Approximate values from a learned model for materials that may not exist (not simulated directly)

At the ML-r2SCAN level, orthorhombic TiWAs (Pnma) shows a ħω_p of 3.26 eV.

According to ML-r2SCAN, tetragonal NbCuZn₃ (P4/mmm) has a ħω_p of 5.42 eV.

At the ML-r2SCAN level, monoclinic Ge₃PdCu₂ (C2) shows a ħω_p of 4.87 eV.

At the ML-r2SCAN level, monoclinic MgAu₄Al (C2/m) shows a ħω_p of 7.31 eV.